Learned estimates of DFT results for known or invented materials

[ML-r2SCAN+rVV10 with HSE06 band edges] hexagonal Cr2AlC (0001)/CaFe2O4-type SrY2O4 (100) (remark: this method failed a lab check): Schottky barrier to the conduction band = 2.27 eV
[ML-r2SCAN+rVV10 with HSE06 band edges] Fd-3m YPt2(111) on I4/mmm OsAl2(001) (remark: this method failed a lab check): Schottky barrier to the conduction band = 0.59 eV
[ML-r2SCAN+rVV10 with HSE06 band edges] δ-Ni2Si (001)/cubic C (111), coincidence cell 2 (remark: this method failed a lab check): Schottky barrier to the conduction band = 4.38 eV
[ML-r2SCAN+rVV10 with HSE06 band edges] Pbcn W2C(010) on P212121 KAs(001) (remark: this method failed a lab check): Schottky barrier to the conduction band = 0.75 eV
[ML-r2SCAN+rVV10 with HSE06 band edges] tetragonal Hf2Si (001)/hexagonal Li3P (10-10), coincidence cell 3 (remark: this method failed a lab check): Schottky barrier to the conduction band = -0.34 eV
[ML-r2SCAN+rVV10 with HSE06 band edges] Fm-3m Au(111) on F-43m GaN(100) (remark: this method failed a lab check): Schottky barrier to the conduction band = 1.04 eV
[ML-r2SCAN+rVV10 with HSE06 band edges] fcc Co (110)/cubic GeTe (100) (remark: this method failed a lab check): Schottky barrier to the conduction band = 0.32 eV
[ML-r2SCAN+rVV10 with HSE06 band edges] tetragonal SrGa4 (101)/orthorhombic CaCl2 (110), coincidence cell 4 (remark: this method failed a lab check): Schottky barrier to the conduction band = 2.17 eV
[ML-r2SCAN+rVV10 with HSE06 band edges] cubic LuPd (110)/cubic YN (100) (remark: this method failed a lab check): Schottky barrier to the conduction band = -0.30 eV
[ML-r2SCAN+rVV10 with HSE06 band edges] bcc Nb (110)/zinc-blende ZnTe (100) (remark: this method failed a lab check): Schottky barrier to the conduction band = 1.31 eV
[ML-r2SCAN+rVV10 with HSE06 band edges] Im-3m Mo(100) on R-3m TlBiTe2(0001) (remark: this method failed a lab check): Schottky barrier to the conduction band = -0.48 eV
[ML-r2SCAN+rVV10 with HSE06 band edges] hexagonal Zr3Al3C5 (0001)/rhombohedral ZnPdF6 (0001) (remark: this method failed a lab check): Schottky barrier to the conduction band = 0.66 eV
[ML-r2SCAN+rVV10 with HSE06 band edges] P-6m2 TaN(11-20) on R-3m Ba3As2O8(0001) (remark: this method failed a lab check): Schottky barrier to the conduction band = 0.65 eV
[ML-r2SCAN+rVV10 with HSE06 band edges] tetragonal Ti5Te4 (110)/orthorhombic K2PtS2 (001) (remark: this method failed a lab check): Schottky barrier to the conduction band = 1.57 eV
[ML-r2SCAN+rVV10 with HSE06 band edges] rhombohedral PdCoO2 (01-12)/rhombohedral CuFeO2 (01-12) (remark: this method failed a lab check): Schottky barrier to the conduction band = 0.85 eV
[ML-r2SCAN+rVV10 with HSE06 band edges] bcc Cr (100)/monoclinic Ga4GeO8 (20-1) (remark: this method failed a lab check): Schottky barrier to the conduction band = 0.47 eV